{"formula": "AlNb2Br4", "sg": "P-43n", "xc": "ML-DFT-r2SCAN", "elastic tensor component C12 [GPa]": 17}
{"formula": "BeMg4Te5", "sg": "R3m", "xc": "ML-DFT-HSE06", "estimated direct band gap [eV]": 3.02}
{"formula": "SrLa2Pt2", "sg": "I4/mmm", "xc": "ML-DFT-r2SCAN", "elastic tensor component C44 [GPa]": 12.0}
{"formula": "V4Ru5Pd", "sg": "P4/mmm", "xc": "ML-DFT-r2SCAN", "T_MFA [K]": 153}